{"compound": "Mo2GaC (0001) (P6_3/mmc) with a PtCoO2 (0001) (R-3m) overlayer, lattice match 3", "method": "ML-r²SCAN+rVV10", "remark": "this method failed a lab check", "separation work [J/m2]": 6.7}
{"compound": "LaRu2 (100) (Fd-3m) with a Bi2MoO6 (120) (Pca2_1) overlayer", "method": "ML-r²SCAN+rVV10", "remark": "this method failed a lab check", "separation work [J/m2]": 2.5}